Estimates, from a fitted model

# ML-estimated thermal conductivity [W/(m K)]
MgCr₆Ge₄ (magnesium chromium germanide): 2.8
La₂O₃S₂Sr₂: 2.2
GaIS (P4/nmm, No. 129): 2.1
KSbMoS5: 1.2
Na₂O₆TeZr: 3.7
MnPS₅: 2.6
SbSe₃Tl₃: 0.32
P4/nmm CeSSbSe2: 0.63
BaBiPbS3F: 0.71
CsAg2Cl3: 0.19
HfO₈Sr₂Y₂Zn: 1.7
YTlS₂ (yttrium thallium sulfide): 1.5
Cs-Er compound CsEr: 3.6
Dy2Mn3Ga10: 20
Ga2NaTlTe4: 0.56
Nb0.69Ti0.31S2: 4.3
K-Y-Bi compound KYBi: 2.0
RbMgGe (rubidium magnesium germanide) (P4/nmm, No. 129): 1.8
Rb₂NbTe₃ (rubidium niobium telluride): 0.76
YbAg₂Br₅ (ytterbium silver bromide): 0.63
BaSb2O4: 1.8
Sc₀.₇₉Yb₁.₂₁Ge₂O₇: 3.9
Ba₃Ho₂O₆ (barium holmium oxide): 1.5
Sn4Zr3S10: 1.3